an ML model of a learned potential predicts that a-Y0.52Si0.3Al0.18O1.65 has a mass per unit volume of 4.05 g/cm³.
ML-r²SCAN predicts that amorphous SiO2/HfO2 with an oxide layer of 75% Tb and 25% Sn (remark: a learned potential made the glass; this method failed a lab check; the HfO2 is largely crystalline) has a threshold voltage shift of -0.333 V.
ML-r²SCAN gives a (100) slab of TaMnRh2 in #139 a vacuum work function of 4.40 eV.
ML-r2SCAN+rVV10 predicts that Rb3Sc3TaS8 in #166 has an E_f of -1.86 eV/atom.